Estimated by a model fitted to DFT

crystal & case & method & remark & (0/2+) thermodynamic transition level below the conduction band edge [eV] \\
\hline
cubic indium oxide & I–F defect pair (I$_{O}$–F$_{i}$) & estimated DFT-HSE06 & shallow levels aren't counted & 1.55 \\